Estimated by a model fitted to DFT

ML-r2SCAN+rVV10 predicts that R-3m RbYS2(0001) on Pnma PbBr2(001) has an ideal work of separation (W_sep) of 0.21 J/m^2.

ML-r2SCAN+rVV10 gives Sn2S3(001) [Pnma] on a Xe(110) [Fm-3m] substrate an ideal work of separation (W_sep) of 0.14 J/m^2.

ML-r2SCAN+rVV10 predicts that Fm-3m Co2MnGe(100) on R-3c Zr3O(10-11) has an ideal work of separation (W_sep) of 4.39 J/m^2.

ML-r2SCAN+rVV10 gives R-3m B6As(0001) on P63/mmc Sc2O2S(0001) an ideal work of separation (W_sep) of 2.08 J/m^2.

ML-r2SCAN+rVV10 predicts that Er(10-10) [P6_3/mmc] on a BN(0001) [P6_3/mmc] substrate (remark: this method failed a lab check: work of separation) has an ideal work of separation (W_sep) of 0.65 J/m^2.

ML-r2SCAN+rVV10 gives K2HgO2(001) [I4/mmm] on a Ca2GeO4(010) [Pnma] substrate an ideal work of separation (W_sep) of 0.84 J/m^2.

ML-r2SCAN+rVV10 gives Ti3InN(111) [Pm-3m] on a MgCu2(111) [Fd-3m] substrate an ideal work of separation (W_sep) of 3.56 J/m^2.

ML-r2SCAN+rVV10 gives LuS(100) [Fm-3m] on a PdGe(011) [Pnma] substrate an ideal work of separation (W_sep) of 1.77 J/m^2.

ML-r2SCAN+rVV10 predicts that NbSi2(0001) [P6_222] on a BaZnF4(010) [Cmc2_1] substrate (remark: this method failed a lab check: work of separation) has an ideal work of separation (W_sep) of 0.85 J/m^2.

ML-r2SCAN+rVV10 predicts that WC(10-10) [P-6m2] on an Ag3PO4(110) [P-43n] substrate (remark: this method failed a lab check: work of separation) has an ideal work of separation (W_sep) of 1.51 J/m^2.

ML-r2SCAN+rVV10 gives Li(110) [Im-3m] on a SiO2(10-10) [P3_221] substrate (remark: this method failed a lab check: work of separation) an ideal work of separation (W_sep) of 3.33 J/m^2.

ML-r2SCAN+rVV10 gives Ga(111) [Cmce] on a NbGe2(10-10) [P6_222] substrate an ideal work of separation (W_sep) of 2.32 J/m^2.

ML-r2SCAN+rVV10 predicts that C(0001) [P6_3/mmc] on a Li2Se(111) [Fm-3m] substrate (remark: this method failed a lab check: work of separation) has an ideal work of separation (W_sep) of 0.28 J/m^2.

ML-r2SCAN+rVV10 predicts that R-3 ZnTiO3(0001) on F-43m ZnTe(110) has an ideal work of separation (W_sep) of 0.45 J/m^2.

ML-r2SCAN+rVV10 predicts that Pd7Se2(10-1) [P2_1/c] on a DyH2(110) [Fm-3m] substrate has an ideal work of separation (W_sep) of 2.71 J/m^2.

ML-r2SCAN+rVV10 gives the Ti-terminated Ti2AlN(0001)/CuPd(110) interface (remark: this method has passed no lab check, and failed one on pairs that react) a separation work of 4.99 J/m^2.